formula & space group & system & method & remark & result \\
\hline
SrTiO3 & C2/c & H at an interstitial site, at the defect's most favorable μ limit & ML-r2SCAN with HSE06 band edges & further charges may be stable & E_form (EF at midgap) 0.46 eV \\
Rb3TmNb2O8 & P-3m1 & - & ML-HSE06 & 4f levels left out & estimated energy gap 5.93 eV \\
Cs3LiTa4As8 & R-3m & - & ML-r2SCAN & - & shear modulus 23.5 GPa \\
Cs3GaV2O8 & C2 & - & ML-r2SCAN & - & shear modulus 13.7 GPa \\
LaGa2 on AlGaN2(10-10) & - & - & ML-r2SCAN with HSE06 band edges & this method failed a lab check & barrier height ΦBn 1.80 eV \\
K8InGa7O16 & P-3m1 & - & ML-HSE06 & - & estimated energy gap 4.23 eV \\
Tl2TiO3 & P21/m & neutral Ti monovacancy, under titanium-rich conditions & ML-r2SCAN & - & energy of formation 10.71 eV \\
Ti deposited on InGaAs2 (001) & - & - & ML-r2SCAN & - & interfacial energy -1.04 J/m2 \\